A fitted model's guesses.

* I4/mmm Ca2ZnN2(001) on Pnnm RuSb2(101): ML-r2SCAN+rVV10 dipole-induced potential shift at the interface -2.82 eV
* HgCdAsSe3 (space group No. 14): ML-r2SCAN+rVV10 Young's modulus E 31.9 GPa